Source of all values: a machine-learned model estimating the named method's output, not calculations or measurements. Some random noise has been added.

We report the ML-predicted r2SCAN dopant segregation energy (positive if the dopant prefers the semiconductor interior to every interface site) for substitutional P at the Si(001) face beneath a layer of amorphous Zr0.9Y0.1O1.95 (remark: an idealized interface; a learned potential made the glass) as about -1.0 eV.
The short answer is that the ML-predicted r2SCAN best-site segregation energy for the Cl_i defect at the junction of Lu3Si5 and Ge(001) (remark: an idealized interface) is -4.38 eV.
Result for the Ta_i defect where K (bcc) meets Si(111) (remark: an idealized interface), ML-predicted r2SCAN level, segregation energy (negative when the best interface site is more stable than a site inside the semiconductor): -1.43 eV.
As for one Nb atom in an interstitial position located at the Si(110)/Yb boundary (remark: an idealized interface), the interfacial segregation energy (energy at the preferred interface site, taking the semiconductor interior as zero) with ML-predicted r2SCAN comes out at -1.18 eV.
The segregation energy per dopant atom for one Pt atom in an interstitial position at the Si(110) face beneath a layer of PtGe2 (CaCl2 type) (remark: an idealized interface), according to ML-predicted r2SCAN, is -1.4 eV.
ML-predicted r2SCAN predicts the interface segregation energy (referenced to the dopant inside the semiconductor, negative if the best interface site attracts it) for C at a site normally held by Si at the plane of contact between W (bcc) and SiGe(110) (remark: an idealized interface) to be -0.7 eV.
The ML-predicted r2SCAN value of the segregation energy per atom (most stable interface position minus a position inside the semiconductor) for a single F interstitial at the interface that Ge(110) forms with Yb (remark: an idealized interface) is -3.8 eV.
Question: For one Mn atom in an interstitial position at the interface of MoSi2 on Ge(001) (remark: an idealized interface), what is the interfacial dopant segregation energy in ML-predicted r2SCAN? Answer: -4.0 eV.
The predicted interface segregation energy (referenced to the dopant inside the semiconductor, negative if the best interface site attracts it) for the Sr5Ge3/Si(110) interface with N on the Si sublattice (remark: an idealized interface), using ML-predicted r2SCAN, is -3.91 eV.
The ML-predicted r2SCAN functional places the energy of segregation (dopant at the optimal interface site minus dopant in the semiconductor) for the Mn interstitial at the boundary between Si(001) and a film of RhSi (FeSi type) (remark: an idealized interface) at -1.9 eV.
In the case of substitutional Mg on the Si site at the interface of HfGe (FeB type) on Si(111) (remark: an idealized interface), the interfacial segregation energy (energy at the preferred interface site, taking the semiconductor interior as zero) from ML-predicted r2SCAN is -3.0 eV.
